Compound; Functional; Remark; Energy of formation [eV atom⁻¹]
amorphous Te0.73Ag0.19Sb0.08; ML-r2SCAN+rVV10; a learned potential made the glass; 0.06
amorphous Te0.71P0.29; ML-r2SCAN+rVV10; a learned potential made the glass; 0.18
amorphous Co0.79Fe0.12Hf0.09; ML-DFT (r2SCAN); a learned potential made the glass; 0.01
amorphous Ga0.67Te0.33; ML-r2SCAN+rVV10; a learned potential made the glass; -0.08
amorphous Zn0.8Ga0.18W0.02Ox; ML-r2SCAN+rVV10; a learned potential made the glass; -1.67
amorphous Si37As12Te51; ML-r2SCAN+rVV10; a learned potential made the glass; 0.05
amorphous S0.9Ge0.05Te0.05; ML-r2SCAN+rVV10; a learned potential made the glass; 0.04
amorphous Ga67Ag33 oxide; ML-r2SCAN+rVV10; a learned potential made the glass; -1.65
amorphous Zn71Hf21In8 oxide; ML-r2SCAN+rVV10; a learned potential made the glass; -2.14
amorphous Te0.85Ga0.15; ML-r2SCAN+rVV10; a learned potential made the glass; -0.03
amorphous In0.39Te0.32Se0.29; ML-r2SCAN+rVV10; a learned potential made the glass; -0.40
amorphous Y42B45Zn13; ML-DFT (r2SCAN); a learned potential made the glass; -0.27
amorphous Te0.64Si0.15Ga0.15As0.06; ML-r2SCAN+rVV10; a learned potential made the glass; -0.07
amorphous Si39Al33Ca28 oxynitride with 49% N; ML-r2SCAN+rVV10; a learned potential made the glass; -2.24
amorphous Ga0.9Si0.1Ox; ML-r2SCAN+rVV10; a learned potential made the glass; -2.11
amorphous titanium aluminum zirconium oxynitride (Ti0.77Al0.18Zr0.05O1.77N0.093); ML-r2SCAN+rVV10; a learned potential made the glass; -3.21
amorphous Zr51Al35Ni14; ML-DFT (r2SCAN); a learned potential made the glass; -0.33
amorphous La89Zr11 oxynitride with 35% N; ML-r2SCAN+rVV10; a learned potential made the glass; -2.83
amorphous Se0.62As0.25Sb0.13; ML-r2SCAN+rVV10; a learned potential made the glass; -0.07
amorphous zirconium magnesium boron oxynitride (Zr0.72Mg0.18B0.1O1.244N0.351); ML-r2SCAN+rVV10; a learned potential made the glass; -2.99
amorphous hafnium aluminum silicon oxynitride (Hf0.81Al0.12Si0.07O1.116N0.55); ML-r2SCAN+rVV10; a learned potential made the glass; -2.92
amorphous Ti0.86Mg0.14Ox; ML-r2SCAN+rVV10; a learned potential made the glass; -3.27
amorphous Nb0.74Sn0.26Ox; ML-r2SCAN+rVV10; a learned potential made the glass; -2.59
amorphous Sb0.35Te0.34Se0.31; ML-r2SCAN+rVV10; a learned potential made the glass; -0.08